crystal; method; remark; result
junction between In0.5Al0.3125Ga0.1875P and AlGaP (Al content 81.25%) (substrate: GaAs(001)); ML-HSE06 + spin-orbit coupling; this method failed a lab check; valence-band edge of In0.5Al0.3125Ga0.1875P above that of Al0.8125Ga0.1875P 0.1 eV
junction between Al0.0625Ga0.9375As0.5Sb0.5 and ZnMgSe (Zn content 18.75%) (substrate: GaSb(001)); ML-HSE06 + spin-orbit coupling; this method failed a lab check; valence-band edge of Al0.0625Ga0.9375As0.5Sb0.5 above that of Zn0.1875Mg0.8125Se 1.9 eV
ZnSe/Hg0.125Zn0.875S on Zn0.3125Cd0.6875S(001); ML-HSE06 + spin-orbit coupling; this method failed a lab check; valence-band edge of ZnSe above that of Hg0.125Zn0.875S 0.3 eV
junction between AlGaAs (Al content 81.25%) and InP (substrate: InP(001)); ML-HSE06 + spin-orbit coupling; this method failed a lab check; valence-band edge of Al0.8125Ga0.1875As above that of InP 0.2 eV
junction between In0.5Al0.1875Ga0.3125As and In0.375Al0.625As0.6875P0.3125 (substrate: Al0.5Ga0.5As0.25Sb0.75(001)); ML-HSE06 + spin-orbit coupling; this method failed a lab check; valence-band edge of In0.5Al0.1875Ga0.3125As above that of In0.375Al0.625As0.6875P0.3125 0.2 eV
junction between ZnCdSe (Zn content 37.5%) and InGaSb (In content 6.25%) (substrate: InAs(001)); ML-HSE06 + spin-orbit coupling; this method failed a lab check; valence-band edge of Zn0.375Cd0.625Se above that of In0.0625Ga0.9375Sb -1.4 eV
junction between AlP and In0.125Ga0.875As0.625P0.375 (substrate: GaSb(110)); ML-HSE06 + spin-orbit coupling; this method failed a lab check; valence-band edge of AlP above that of In0.125Ga0.875As0.625P0.375 -0.6 eV
junction between AlGaAs (Al content 12.5%) and Al0.0625Ga0.9375P0.875Sb0.125 (substrate: Al0.25Ga0.75As(001)); ML-HSE06 + spin-orbit coupling; this method failed a lab check; valence-band edge of Al0.125Ga0.875As above that of Al0.0625Ga0.9375P0.875Sb0.125 0.0 eV
junction between In0.625Ga0.375As0.625P0.375 and GaAsSb (Sb content 12.5%) (substrate: InP(110)); ML-HSE06 + spin-orbit coupling; this method failed a lab check; valence-band edge of In0.625Ga0.375As0.625P0.375 above that of GaAs0.875Sb0.125 -0.4 eV
junction between CdS and In0.75Ga0.25As0.1875P0.8125 (substrate: AlAs0.6875P0.3125(001)); ML-HSE06 + spin-orbit coupling; this method failed a lab check; valence-band edge of CdS above that of In0.75Ga0.25As0.1875P0.8125 -1.1 eV
junction between MgS and GaAsP (P content 62.5%) (substrate: GaAs(001)); ML-HSE06 + spin-orbit coupling; this method failed a lab check; valence-band edge of MgS above that of GaAs0.375P0.625 -2.3 eV
junction between In0.375Ga0.625As0.8125Sb0.1875 and Hg0.375Mg0.625S0.625Se0.375 (substrate: InAs0.6875P0.3125(110)); ML-HSE06 + spin-orbit coupling; this method failed a lab check; valence-band edge of In0.375Ga0.625As0.8125Sb0.1875 above that of Hg0.375Mg0.625S0.625Se0.375 1.4 eV